Crystal  Space group  System  Functional  Remark  Result
PbNd3Sn3TaO14  C2/c  -  ML-HSE06 hybrid DFT  -  birefringence magnitude 0.020
TiO2  #61  nitrogen on the oxygen site, in the growth environment that most promotes this defect  ML-r²SCAN with HSE06 band edges  further charges may be stable  formation energy in the 0 charge state with the Fermi level at the valence band maximum 2.72 eV
RbZnFeS2O  Cm  -  ML-DFT (PBEsol)  -  atomic volume 21.1 Å³/atom
In2(HAsO3)3  P63/m  at 300 K  ML-r2SCAN meta-GGA  -  median heat-carrier speed 1.89 km/s
Sr3MgTa2O9  #14  -  ML-r²SCAN+SOC  -  spin-splitting energy ΔE (CB) 0.0 meV
Sn5TeMo4S14  #79  -  ML-r²SCAN+rVV10  -  cohesive energy E_c including the spin-orbit interaction 4.15 eV atom⁻¹
amorphous Si63Al29Ca8 oxynitride with 14% N  -  -  ML-r²SCAN+rVV10  a learned potential made the glass  average cation coordination 4.24
Ni3Pd2Cu  #123  -  ML-r2SCAN meta-GGA  -  imaginary dielectric function ε_2 (interband only) at 1 eV 40.7
In3Ru2Pt  P4/mmm  -  ML-r2SCAN meta-GGA  -  reflectance at 450 nm 43.3 %
Y2Ho4Zr3Nb2B22  Pmmm  -  ML-r2SCAN meta-GGA  -  fraction of daylight transmitted by a 10-nm-thick film 30.1 %
HfMoReBe  #216  -  ML-r2SCAN meta-GGA  -  density of states at the Fermi energy 0.71 per eV per atom
YGa2In3  #12  -  ML-r2SCAN meta-GGA  -  atomic volume 23.2 Å³/atom